| Compound | Space group | Functional | Remark | Result |
|---|---|---|---|---|
| monolayer MoSSe (Se side down) on Ta2Se | - | ML-r2SCAN+rVV10 with HSE06 band edges | this method failed a lab check | electron barrier height 0.41 eV |
| Ra4Ba2Hf5TiO18 | C2/m, #12 | ML-r2SCANh | - | estimated electronic band gap 3.92 eV |